Properties predicted by machine learning for materials that may not exist:

ML-r2SCAN gives Cu3Pd4Si [#139] an estimated electronic band gap E_g with SOC included of 0.00 eV.
ML-r2SCAN gives AlCa3Ge4Ta2 [#115] an avg. Im ε_inter for λ from 800 to 2500 nm of 19.8.
ML-r²SCAN+rVV10 with HSE06 band edges predicts that a CsPbF3 (110) [Pm-3m]/Zn2SnO4 (001) [Imma] [spinel (100)] stack has a conduction band lineup (CsPbF3 measured from Zn2SnO4) of 1.31 eV.
ML-r2SCAN predicts that Ag2LaNi2 [#11] has a ρ_0λ along the best axis of 14.9 ×10⁻¹⁶ Ω m².
ML-r²SCAN+rVV10 shifted to the HSE06 gap predicts that Ac2CsS6U [#147] has a n_⊥c (λ = 589 nm) of 2.36.
ML-r²SCAN+U predicts that Br2O8P2TlV [#2] has a spin wave (SW) bandwidth W_SW of 6.7 meV.
ML-r2SCAN predicts that AgMnO4 [#88] has a m_h* along c of 4.6 m_0.
ML-HSE06 predicts that BaHo2Te4 [#111] has a birefringence of 0.056.
ML-r²SCAN+rVV10 gives Cs2RbTaTe4 [#121] a m_h* along c of 1.24 m_0.
ML-r2SCAN predicts that Fe7La3Pt4 [#12] has a solar absorptance α_s (opaque) of 41.1 %.
ML-r²SCAN+rVV10 gives Cd2Cl11LiNaOs [#2] an electron density-of-states effective mass of 7.4 m_0.
ML-r2SCAN predicts that BiMg2O6Sb [#4] has a longitudinal piezoelectric g constant maximised over direction of 30 mV m/N.
ML-r2SCAN gives Ag2F5OV [#8] a r2SCAN-calculated gap in the absence of spin-orbit effects of 1.47 eV.
ML-r²SCAN+U predicts that CrF15Ni3Rb6 [#102] has an estimated lowest direct bandgap of 3.63 eV.
ML-r²SCAN+rVV10 gives Cu3S2Se2Ta [#143] a Debye temperature θ_D of 252 K.
ML-r2SCAN gives F7InZr [#4] (at T = 300 K) a C_V per unit volume of 2.56 MJ/(m³ K).